crystal & symmetry & system & method & remark & result \\
\hline
tetragonal LiOH (001) on hexagonal MoTe$_2$ (0001) & - & - & ML-r²SCAN+rVV10 with HSE06 band edges & - & ΔE$_v$ (LiOH relative to MoTe$_2$) -1.27 eV \\
orthorhombic ordered Mg$_{1.5}$ZnCd$_{0.5}$Sb$_5$ & P2$_1$2$_1$2$_1$, #19 & - & ML-r2SCAN & - & isotropic average of the lattice thermal conductivity tensor at 300 K without isotopic disorder (phonon Boltzmann equation, r2SCAN meta-GGA) 2.17 W/(m·K) \\
P63/mmc Mg(0001) on I41md NbAs(103) & - & - & ML-r²SCAN+rVV10 & this method failed a lab check & ideal work of separation 1.64 J/m2 \\
Gd3BiC & Pm-3m & (100) surface & ML-RPBE & - & DFT (RPBE) adsorption energy for N* -1.81 eV \\